Properties predicted by machine learning

With ML-HSE06 hybrid DFT, we obtain for Au₃BiO₇ (space group I4₁/a, No. 88) a predicted band-gap energy of 0.96 eV.
Calculations on RbLuP₂S₆ (space group P-1, No. 2) with ML-DD-r2SCANH with spin-orbit coupling yield a predicted band-gap energy of 4.41 eV.
With ML-G0W0 with spin-orbit coupling, we obtain for CaSi(BO₃)₂ (space group Cmc2₁, No. 36) a predicted band-gap energy of 9.46 eV.
With ML-HSE06 hybrid DFT, we obtain for SrMn₈NiPtRh₂S₂₀ (space group I4/mmm, No. 139) a predicted band-gap energy of 0.00 eV.
With ML-HSE06 hybrid DFT, we obtain for Li₂AgAsO₄ (space group P2₁/m, No. 11) a predicted band-gap energy of 3.28 eV.
With ML-HSE06 hybrid DFT, we obtain for Ca3Cd(O2)4 (space group P2) a predicted band-gap energy of 4.58 eV.
With ML-HSE06 hybrid DFT, we obtain for Ag₂CuF₄ (space group Cmmm, No. 65) a predicted band-gap energy of 2.87 eV.
Calculations on IrAsSe (space group P21/c) with ML-HSE06 hybrid DFT yield a predicted band-gap energy of 1.58 eV.
With ML-HSE06 hybrid DFT, we obtain for MgCd2Zn2Te5 (space group I-4m2) a predicted band-gap energy of 2.01 eV.
With ML-HSE06 hybrid DFT, we obtain for Pb4La2Se7 (space group R-3m) a predicted band-gap energy of 1.44 eV.
Calculations on CsBe₂VF₈ (space group R-3, No. 148) with ML-HSE06 hybrid DFT yield a predicted band-gap energy of 3.83 eV.
With ML-HSE06 hybrid DFT, we obtain for AgCo₂(AsO₄)₂ (space group P-1, No. 2) a predicted band-gap energy of 2.56 eV.
With ML-HSE06 hybrid DFT, we obtain for Sc₈Cu₉Se₁₂ (space group I-42d, No. 122) a predicted band-gap energy of 0.00 eV.
With ML-HSE06 hybrid DFT, we obtain for KNa4AgF6 (space group C2/m) a predicted band-gap energy of 4.74 eV.
Calculations on BaSr2MgSe4 (space group Cmcm) with ML-HSE06 hybrid DFT yield a predicted band-gap energy of 2.93 eV.
Calculations on C₁₁H₁₂CoN₂O₄ (space group P-1, No. 2) with ML-HSE06 hybrid DFT yield a predicted band-gap energy of 3.56 eV.
With ML-HSE06 hybrid DFT, we obtain for Na₄CdP₂ (space group R-3m, No. 166) a predicted band-gap energy of 1.46 eV.
Calculations on Ga4SnSe8 (space group R3m) with ML-GW (G₀W₀@HSE06) yield a predicted band-gap energy of 0.87 eV.
With ML-DD-r2SCANH with spin-orbit coupling, we obtain for ZnHfPbO₂N₂ (space group P-4m2, No. 115) a predicted band-gap energy of 1.34 eV.
Calculations on Ba₂SrIrO₆ (space group Fm-3m, No. 225) with ML-HSE06 hybrid DFT yield a predicted band-gap energy of 1.74 eV.
Calculations on Be2GeO4 (space group I-42m) with ML-HSE06 hybrid DFT yield a predicted band-gap energy of 6.23 eV.
Calculations on Be2GaSbN4 (space group R3m) with ML-HSE06 hybrid DFT yield a predicted band-gap energy of 2.56 eV.
Calculations on Y₂Sc₃P₃Se₁₂O (space group Pbcn, No. 60) with ML-HSE06 hybrid DFT yield a predicted band-gap energy of 2.25 eV.
Calculations on Dy₂Pt₂As (space group C2/c, No. 15) with ML-HSE06 hybrid DFT (remark: 4f levels left out) yield a predicted band-gap energy of 0.00 eV.
Calculations on SrEu₂(AsO₄)₂ (space group R-3m, No. 166) with ML-HSE06 hybrid DFT yield a predicted band-gap energy of 2.33 eV.
Calculations on Am2W3O12 (space group Cm) with ML-GW (G₀W₀@r2SCAN) yield a predicted band-gap energy of 2.67 eV.
With ML-HSE06 hybrid DFT, we obtain for Fr2SeBr4 (space group I4/mmm) a predicted band-gap energy of 2.91 eV.
With ML-HSE06 hybrid DFT, we obtain for Mg₂GaBr (space group P2₁/m, No. 11) a predicted band-gap energy of 0.00 eV.
Calculations on La₃BiO₆ (space group P2₁/c, No. 14) with ML-HSE06 hybrid DFT yield a predicted band-gap energy of 3.90 eV.
With ML-HSE06 hybrid DFT, we obtain for Na2MgSnSi4O12 (space group C2) a predicted band-gap energy of 6.08 eV.
With ML-HSE06 hybrid DFT, we obtain for RaLa₂MnS₅ (space group P2₁2₁2₁, No. 19) a predicted band-gap energy of 2.58 eV.
Calculations on Fe₃Te (space group Pmmn, No. 59) with ML-HSE06 hybrid DFT yield a predicted band-gap energy of 0.00 eV.